Estimates, from a fitted model

Each compound, then its ML-estimated bulk modulus [GPa]
Hf2Al5 110
CoFeAl12 100
Mo3Sb3.2Te3.8 77
Zr0.9Hf0.1S0.91 130
TbRhS 120
cobalt monohydride 200
Co0.4Ni0.6 190
Cr2GeO4 130
AgGa2PtTa3Te4 80
PdAlGe 130
PRu3 270
O33K20 29
Y5Pt2O12 170
CdPtO2 160
CsO1.7578Br0.1122 21
Co0.85Ni0.15I2O6 33
SiBrO 13
Zr2MgN 120
Co2C2 270
germanium carbide 200
CF2MnO3Sr 71
EuNi7O12 (space group C2/m, No. 12) 190
Li6Be3B4S12 47
NaVC2S6 (space group C2/c) 24
CaYbScMo4N8 240
PbWSe2O8 43
GaCoPO4F 110
Ni0.7575Hg0.2525Sn1.01Ru0.01Ge0.98O5 (space group C2/c, No. 15) 150
Mo2Si 250
Sb7Mo2.95W0.05 120
B2NNi2Y 200
NiCu3Pd3 160